Crystal; Symmetry; Case; Theory; Remark; Transition level ε(+/0) measured from the VBM [eV]
La3Mo4Se16F; P-1; F on Se's site; ML-r²SCAN with HSE06 band edges; further charges may be stable; 0.75
Cu2CdSiSe4; Pmn21; Mg on Cd's site; ML-r²SCAN with HSE06 band edges; further charges may be stable; 0.01
tetragonal FeVO4; P-421m, #113; N_O defect; ML-HSE06; further charges may be stable; 0.66
monoclinic Ca4LaO(BO3)3; Cm, #8; F_O defect; ML-r²SCAN with HSE06 band edges; further charges may be stable; 5.20